These calculated values have been blurred a little, so none is exact.

Going by approximate HSE06, the transition level (3+/4+) below E_c for a N–Ta defect pair (N_O–Ta_Hf) in ZrHfO4 (#7, ordered alloy) should be 4.42 eV.
As for a N–vacancy defect pair (N_O–v_Ga) in ZnGaInO4 (#10, ordered alloy) (remark: the host may rearrange around N_O–v_Ga(0)), the transition level (3−/0) below E_c with approximate HSE06 comes out at -0.13 eV.
When a S–S defect pair (S_N–S_N) in c-BN is treated with approximate HSE06, the transition level (0/2+) below E_c is 1.0 eV.
For a F–N defect pair (F_O–N_O) in monoclinic HfO2, the transition level (3+/5+) below E_c at the approximate HSE06 level of theory is 4.82 eV.
The approximate HSE06 data give the transition level (+/3+) below E_c for a Si–vacancy defect pair (Si_Ga–v_O) in ZnGaInO4 (#10, ordered alloy) as 1.10 eV.
